# Approximate values from a learned model for known or invented materials (not first-principles results)

ML-DFT-r2SCAN gives Th₂ZrMnS₂ (P6₃/mcm, hexagonal) a modulus of elasticity in shear of 52 GPa. ML-DFT-r2SCAN gives amorphous Zr₆₃Ba₇N₃₀ (remark: a learned potential made the glass) a formation energy of -0.91 eV per atom. ML-r2SCAN+rVV10 gives Fd3̄m LuIr₂ (100) grown on P4₁2₁2 MgAs₄ (100), fit 3 (remark: this method failed a lab check) a work of separation (WoS) of 2.51 J m⁻². ML-DFT-r2SCAN predicts that amorphous Co89Fe11 (remark: a learned potential made the glass; the modulus is about 15% above a fully relaxed glass's) has a Young's modulus E of 160 GPa. ML-r2SCAN+rVV10 gives P-3m1 La2O3(0001) on Cmc21 Cs2S3(110) (remark: this method failed a lab check) a work of separation (WoS) of 0.31 J m⁻². ML-DFT-r2SCAN predicts that amorphous Fe₅₅B₂₃P₂₂ (remark: a learned potential made the glass) has a mass density (ρ) of 6.36 g/cc. ML-DFT-r2SCAN gives GaO(OH) (R3m, rhombohedral) an effective mass (holes) of 2.80 m0. ML-r2SCAN+D4 gives Ag₄Sn₂Te₅ (R3̄m, rhombohedral) an estimated band-gap energy of 0.00 eV. ML-r2SCAN+rVV10 with HSE06 band edges gives an I4/mmm Gd₂BiO₂ (103)/P2₁2₁2₁ BaGeO₃ (001) stack (remark: this method failed a lab check; 4f levels left out) a φBn of 0.61 eV. ML-r2SCAN0 gives C₅H₁₂N₂O₃ (P2/c, monoclinic) (remark: without LO-TO splitting) an ω_max(Γ) of 3377 cm⁻¹. ML-DFT-r2SCAN predicts that ScB3 (R-3m) has a modulus of elasticity in shear of 134 GPa. ML-DFT-HSE06 gives Li₂LuHfN₃ (R3m, rhombohedral) an estimated band-gap energy of 2.48 eV.